Crystal & Functional & Remark & Volumetric mass density [g/cm^3] \\
\hline
a-Ga$_{0.38}$As$_{0.4}$S$_{0.22}$ & ML-r2SCAN+rVV10 & a learned potential made the glass & 4.56 \\
amorphous Bi65Te18Pb17 oxide & ML-r2SCAN+rVV10 & a learned potential made the glass & 7.86 \\
a-Sn$_{0.88}$Zn$_{0.12}$O$_{1.88}$ & ML-r2SCAN+rVV10 & a learned potential made the glass & 6.50 \\
amorphous Al52Zr48 & ML-r2SCAN & a learned potential made the glass & 4.96 \\
a-Zr$_{0.42}$Hf$_{0.42}$Y$_{0.16}$O$_{1.92}$ & ML-r2SCAN+rVV10 & a learned potential made the glass & 7.15 \\
a-La$_{0.72}$Ga$_{0.23}$Ta$_{0.05}$O$_{1.55}$ & ML-r2SCAN+rVV10 & a learned potential made the glass & 6.17 \\
a-Sb$_{0.46}$Se$_{0.29}$S$_{0.25}$ & ML-r2SCAN+rVV10 & a learned potential made the glass & 4.88 \\
a-Ge$_{0.22}$As$_{0.4}$Te$_{0.38}$ & ML-r2SCAN+rVV10 & a learned potential made the glass & 5.17 \\